Estimates, from a fitted model

For each compound: ML-estimated band gap [eV]; ML-estimated formation enthalpy [eV/atom]
Al0.9Ga0.1Sb0.9As0.1: 1.46 -0.29
K2NaBiCl6 (potassium sodium bismuth chloride): 3.21 -1.71
LaVNO2: 0.88 -2.62
Ba3NdTa3S12 (barium neodymium tantalum sulfide): 1.67 -1.73
Si4H19K19Ni7N4Se19: 2.08 -0.75
RbZnNbS4 (rubidium zinc niobium sulfide): 2.51 -1.18
Nb3Cd2Re2Br15: 1.39 -0.90
Li2In2Si0.3Ge0.7Se6: 2.38 -0.82
Gd(SmO2)3: 4.96 -3.77
LiTaSe2O7: 4.41 -1.81
S0.1Se0.9: 1.96 0.01
orthorhombic CsSrBr2.95Cl0.05 (Pnma): 6.30 -2.36
Cu0.8Na0.2P2 (copper sodium phosphide): 1.41 -0.22
Ga2NiSe4 (gallium nickel selenide): 1.17 -0.66
Cr2Cs2S5 (chromium cesium sulfide): 1.25 -1.05
BaGeN2: 3.27 -0.75